melt-quenched amorphous Ge–As–Se–S (17 at.% Ge, 27 at.% As, 21 at.% Se and 35 at.% S); ML-r2SCAN+rVV10 (remark: a learned potential made the glass); Young's modulus 16 GPa
amorphous Ta73Mg27 oxide; ML-r2SCAN+rVV10 (remark: a learned potential made the glass); Young's modulus 100 GPa
melt-quenched amorphous Ta–Si–Te–Se (54 at.% Ta, 20 at.% Si, 14 at.% Te and 12 at.% Se); ML-r2SCAN+rVV10 (remark: a learned potential made the glass); Young's modulus 102 GPa
amorphous Ni78B14Co8; ML-DFT-r2SCAN (remark: a learned potential made the glass; the modulus is about 15% above a fully relaxed glass's); Young's modulus 131 GPa
melt-quenched amorphous Sb–Te–Se (24 at.% Sb, 31 at.% Te and 45 at.% Se); ML-r2SCAN+rVV10 (remark: a learned potential made the glass); Young's modulus 20 GPa
melt-quenched amorphous SiC (atomic ratio Si:C = 87:13, density 2.440 g/cm³); ML-r2SCAN+rVV10 (remark: a learned potential made the glass); Young's modulus 136 GPa
amorphous Ag55As45 oxide; ML-r2SCAN+rVV10 (remark: a learned potential made the glass); Young's modulus 48 GPa
melt-quenched amorphous Zr–B–P (6 at.% Zr, 15 at.% B and 79 at.% P); ML-DFT-r2SCAN (remark: a learned potential made the glass; the modulus is about 15% above a fully relaxed glass's); Young's modulus 67 GPa